Machine-learning estimates, not calculations

Formula  Functional  Ideal work of separation (W_sep) [J m⁻²]
cubic ZnSe(110)/zinc-blende BN(110) interface  surrogate r2SCAN+rVV10  0.29
P-3m1 PtSe2(0001) on Pm-3m LaPb3(100)  surrogate r2SCAN+rVV10  1.07